Read every value below as a machine-learned estimate of what the stated method would give, not as a calculation or measurement. Some random noise has been added.

[ML-estimated DFT-HSE06] The E<sub>b</sub> (neutral pair from neutral constituents, positive means attraction) for substitutional Mo next to substitutional Se (Mo<sub>Ge</sub>–Se<sub>Ge</sub>) in diamond-cubic germanium is 1.5 eV.
Applied to a carbon–lanthanum defect pair (C_i–La_Si) in Si, ML-estimated DFT-HSE06 gives the binding energy (positive = bound) for neutral defects as about 1.8 eV.
Question: For interstitial Ag next to interstitial Zr in diamond-cubic Ge (Fd-3m), what is the binding energy Eb (neutral defects, positive if bound) in ML-estimated DFT-HSE06? Answer: about 1.2 eV.
When a complex of a ruthenium dopant on a silicon site and a sulfur dopant on a germanium site in zincblende Si₀.₅Ge₀.₅ (F-43m, ordered alloy structure) is treated with ML-estimated DFT-HSE06, the binding energy (positive if they attract) (between neutral defects) is 2.20 eV.
Turning to a Ni_{Si}-P_{Ge} pair in zinc-blende Si0.5Ge0.5 (chemically ordered alloy), the ML-estimated DFT-HSE06 binding energy (> 0 is attractive) for neutral defects amounts to 2.1 eV.
As for a cluster of one B and one C substituted next to a vacancy in silicon-I, the full dissociation energy (cost of separating the cluster into a vacancy and individual dopants, all neutral) with ML-estimated DFT-HSE06 comes out at about 1.2 eV.
The E_b (energy cost of separating the pair) for neutral defects that ML-estimated DFT-HSE06 assigns to Na_Ge-Al_i in zinc-blende Si0.5Ge0.5 (ordered alloy structure) is 4.2 eV.
Turning to one W atom in an interstitial position trapped by the vacancy-centred C4V cluster in diamond-cubic Ge (Fd-3m), the ML-estimated DFT-HSE06 incremental binding energy (separate cluster and interstitial minus the combined complex, all neutral) amounts to about 4.6 eV.
Checked the ML-estimated DFT-HSE06 binding energy (positive if they attract) (between neutral defects) for a pair made of an interstitial Cu atom and Mg at the Ge position in zincblende Si0.5Ge0.5 (ordered alloy structure) and got 1.5 eV.
The table lists the ML-estimated DFT-HSE06 pairing energy (energy released on pairing) for neutral defects for a Ti interstitial defect neighboring a Zr interstitial defect (Ti_i–Zr_i) in diamond cubic elemental silicon as 0.9 eV.
[ML-estimated DFT-HSE06] The interstitial detachment energy (cost of moving the added interstitial far from the cluster, all species neutral) for the dopant-decorated vacancy Ga2V in elemental silicon-I after capturing an extra N atom between lattice sites is 4.1 eV.
Here the E_bind (isolated defects minus complex) for neutral defects for the (H_Si–Na_i) defect complex in diamond cubic silicon is given by ML-estimated DFT-HSE06 as 1.8 eV.
